Surrogate-model predictions

A complex of C on the Ga sublattice and Ta substituting for Ga at nearest-neighbour separation in wurtzite GaN was studied in estimated HSE06, where its binding energy (attraction positive) for C_Ga(+1) + Ta_Ga(0) + e⁻ → C_Ga–Ta_Ga(0) equals 1.12 eV.
Within estimated HSE06, the Li_Sr-V_Ti pair in tetragonal SrTiO3 is found to have a binding energy of the neutral pair of 0.5 eV.